This document contains no calculations or measurements, only machine-learned estimates of what each named method would give. Some random noise has been added.

This section concerns a nearest-neighbor Zn(i)–Ru(i) pair in α-quartz germanium dioxide (P3121), whose binding energy (positive if they attract) (between neutral defects) in ML-HSE06 is 0.7 eV.
For a pair of adjacent defects in single-layer WS2 comprising substitutional H on the S site and an extra Cu atom on the monolayer (remark: all defects neutral), the ML-HSE06 pair binding energy is about 1.6 eV.
Q: What is the ML-HSE06 E_bind (positive means attraction) for neutral pair from neutral constituents for interstitial Nb paired with an O vacancy (Nb_i–V_O) in alpha-quartz SiO2 (P3221, No. 154)? A: 3.87 eV.
For Cl on C's site next to interstitial S in 4H-SiC (P63mc), we find the ML-HSE06 pair binding energy for neutral defects (positive = bound) to be 2.5 eV.
In this work, the binding energy of the complex (positive means attraction) for neutral pair from neutral constituents for the Sn-Ba pair (Sn_Ga–Ba_Ga) in zincblende GaSb at the ML-HSE06 level is about 1.4 eV.
According to ML-HSE06, the binding energy (positive if they attract) (between neutral defects) for the Zn-Fe pair (Zn_i–Fe_i) in zircon-type ZrSiO4 equals -0.44 eV.
For a system consisting of a defect pair of a Bi dopant on an O site and a C dopant on an O site in anatase TiO2 (I41/amd, tetragonal), the ML-HSE06 binding energy (positive if they attract) (between neutral defects) is 2.14 eV.
Density functional theory with ML-HSE06 puts the binding energy (positive if they attract) (between neutral defects) for selenium incorporated on the oxygen sublattice paired with arsenic incorporated on the oxygen sublattice in sinoite (Si2N2O) at about -0.8 eV.
For a pair made of the In vacancy and substitutional Ge on the Ga site in CuAu-I ordered In0.5Ga0.5As (ordered alloy structure), the ML-HSE06 binding energy of the complex (neutral defects, isolated defects minus complex) is about 0.9 eV.
Our ML-HSE06 estimate of the E$_{b}$ (isolated defects minus complex) for neutral pair from neutral constituents for the $\mathrm{N_{i}}$–$\mathrm{Zr_{i}}$ center in tetragonal SrTiO$_{3}$ is 3.7 eV.
